Approximate values: calculated results with some random noise added.

Q: What is the approximate r2SCAN+rVV10 with HSE06 band edges valence band discontinuity ΔEv (positive if higher in WSSe) for WSeS on WSSe (remark: this method failed a lab check: barrier for holes)? A: 0.84 eV.
For trigonal Pd3P2S8(0001) with an orthorhombic Pb3O4(110) overlayer, the approximate r2SCAN+rVV10 with HSE06 band edges valence band discontinuity ΔEv (positive if higher in Pb3O4) is about 1.8 eV.
Property: association energy (neutral pair from neutral constituents, > 0 is attractive); system: a nearest-neighbor C(S)–Re(Mo) pair in 2H-MoS2 (P63/mmc, hexagonal) (remark: the donor level of Re_Mo is probably too deep); approximate DFT-HSE06 value: 1.03 eV.
Going by approximate DFT-r2SCAN, the unrelaxed W_sep for a Co3Zr electrode on amorphous SiO2 (remark: a learned potential made the glass) should be 2.47 J/m^2.
Evaluating the valence band discontinuity ΔEv (positive if higher in Mo0.25W0.75S2) for a bilayer with PbI2 on top of Mo0.25W0.75S2 (remark: this method failed a lab check: barrier for holes) with approximate r2SCAN+rVV10 with HSE06 band edges gives about 0.89 eV.
Modelling orthorhombic GeAsSe(001) with a tetragonal BaSe3(001) overlayer with approximate r2SCAN+rVV10 with HSE06 band edges, one finds that the conduction band discontinuity ΔEc (positive if higher in BaSe3) is about -0.67 eV.
Approximate HSE06 with spin–orbit coupling | InAsP (P fraction 0.5)/InGaP (In fraction 0.875), strained to InP (001) | conduction band discontinuity ΔEc (positive if higher in In0.875Ga0.125P) | 0.2 eV
In this work, the conduction band discontinuity ΔEc (positive if higher in In0.0625Al0.4375Ga0.5Sb) for GaSb/In0.0625Al0.4375Ga0.5Sb, strained to InAs (001) at the approximate HSE06 with spin–orbit coupling level is about 0.4 eV.
If approximate DFT-r2SCAN is used for F as an interstitial at the interface of Al0.5Ga0.5As on GaAs(001) (0.78×10¹⁴ per cm²), the resulting interfacial segregation energy relative to bulk Al0.5Ga0.5As is about 0.02 eV.
Here the metastable (-4/-3) charge transition level below the CBM for C on O's site next to C on O's site in HfO2 (Pca21) (remark: a level of C_O–C_O may be missing) is given by approximate DFT-HSE06 as about 1.8 eV.
Approximate LDA (VASP, on a learned potential's structure, mesh ang: 32) E_seg per defect for a (10-11) GB in Ru interstitially doped with C at positions 2 and 3: -0.35 eV.
Method: approximate DFT-HSE06; property: association energy (neutral pair from neutral constituents, > 0 is attractive); structure: a nearest-neighbor C(O)–Ta(Hf) pair in baddeleyite-type HfO2; value: about 2.4 eV.
Q: What is the approximate HSE06 (VASP, unrelaxed, k points: 2) ΔE_seg (bulk reference) for the a-Ti0.50(Si,Ge)0.50/Si0.5Ge0.5 interface with Ga replacing Ge at site 1 of the amorphous film (5 Ti and 1 Ge neighbours, sample 13)? A: -0.44 eV.
Within approximate DFT-r2SCAN, the peak energy of the highest guest-atom jump for diffusion of oxygen-site fluorine via oxygen vacancies in monoclinic Al2 O3 (C2/m, monoclinic, θ-phase, q = +1) (remark: At the highest saddle the closed shell isn't the lowest electronic state) comes to about 3.80 eV.
For Al on Zr's site next to La on Zr's site in HfZrO4 (Pc, an ordered alloy) (remark: the host may rearrange around Al_Zr–La_Zr(0)), approximate DFT-HSE06 gives the association energy (neutral pair from neutral constituents, > 0 is attractive) as 1.7 eV.
